Q: What does ML-r²SCAN+rVV10 with HSE06 band edges give for single-layer WSSe (S side down)/AuAl2(111) (remark: this method failed a lab check)?
A: The electron barrier is 0.45 eV.

Q: What does ML-r²SCAN+rVV10 with HSE06 band edges give for monolayer GaS on Ru(10-10) (remark: this method failed a lab check)?
A: The electron barrier is 0.90 eV.